Estimates, from a fitted model

# ML-estimated compressional wave velocity [km·s⁻¹]; ML-estimated Debye temperature [K]; ML-estimated melting point [K]
Mg2Si0.44Sn0.55Bi0.003Pb0.007 5.8 416 1200
CsB2Br7 1.93 106 400
P-3m1 BPb2S2 2.67 144 950
Ca2Mg0.987Fe0.01Mn0.002C1.001O6 7.2 548 1600
Zr3P 5.7 306 2100
rhombohedral SiO4 (R-3m, no. 166) 4.96 361 470
tetragonal ZnSi0.15Sn0.85Sb2 (I-42d, no. 122) 3.90 243 780
YSbAg 4.11 248 1700
Pb3C2I8 2.03 99.2 630
Mg0.65Mn0.35 5.4 382 1100
Al0.8Sn0.2Ir 5.1 357 2100
F2 2.49 157 78
K2Zr2Se7 3.25 192 1100
Dy0.4Sc0.6Co0.96Sb 4.85 318 1600
La2Pb1.94Ba0.06O7 5.2 365 1800
RhBr3 2.80 164 730